Estimated by a model fitted to DFT

{"formula": "monoclinic HfO2", "case": "Nb_{Hf}-Nb_{Hf}", "xc": "ML-estimated HSE06", "association energy (neutral pair from neutral constituents, positive means attraction) [eV]": 0.13}